Estimates for ideal, clean interfaces

At the ML-r²SCAN+rVV10 level, Pnma PtSi(011) on I4/mmm MoSi2(001) shows a work of separation of 2.35 J/m².
According to ML-r²SCAN+rVV10, cubic NiAl(111) on cubic LaPb3(111) has a work of separation of 2.21 J/m².
At the ML-r²SCAN+rVV10 level, P4/mmm FeNi(100) on Fd-3m LaMg2(100) shows a work of separation of 3.02 J/m².
At the ML-r²SCAN+rVV10 level, tetragonal Sn(110) on tetragonal Ag2BaGeS4(110) (remark: this method failed a lab check: work of separation) shows a work of separation of 1.05 J/m².
According to ML-r²SCAN+rVV10, tetragonal NaMgAs(001) on rhombohedral CaGa2As2(11-20) has a work of separation of 0.51 J/m².
According to ML-r²SCAN+rVV10, orthorhombic Nb2B3(010) on cubic perovskite RbCaF3(110) (remark: this method failed a lab check: work of separation) has a work of separation of 0.83 J/m².
According to ML-r²SCAN+rVV10, the Pd(001)–orthorhombic perovskite-structured LaScO3(001) interface (remark: this method failed a lab check: a work of adhesion's change between two substrates) has a work of separation of 1.6 J/m².
According to ML-r²SCAN+rVV10, cubic Ir(111) on rhombohedral Y2C(0001) has a work of separation of 4.42 J/m².
According to ML-r²SCAN+rVV10, face-centered cubic Rh(100) on tetragonal Sr2TiO4(001) (remark: this method failed a lab check: work of separation) has a work of separation of 1.37 J/m².
According to ML-r²SCAN+rVV10, tetragonal FeNi(001) on hexagonal YSi2(11-20) has a work of separation of 2.91 J/m².
According to ML-r²SCAN+rVV10, rhombohedral Sb(0001) on orthorhombic Y3Ge4(001) has a work of separation of 0.91 J/m².
According to ML-r²SCAN+rVV10, Fm-3m ThP(100) on I4/m Ta4N5(100) has a work of separation of 1.95 J/m².